These calculated values have been blurred a little, so none is exact

- o-hafnium dioxide in Pca21, Sc-Mg pair (Sc_Hf–Mg_Hf): approximate HSE06 (-/0) level relative to the valence band maximum 1.3 eV
- beta-Si3N4 in P63/m, C on Si's site next to O on N's site: approximate HSE06 (0/+) level relative to the valence band maximum 2.99 eV
- zincblende gallium monoarsenide in F-43m, vacancy-C pair (Vac_As–C_As): approximate HSE06 (0/2+) level relative to the valence band maximum 0.5 eV
- beta-gallia, vacancy-Li pair (Vac_O–Li_Ga): approximate HSE06 (0/+) level relative to the valence band maximum 0.94 eV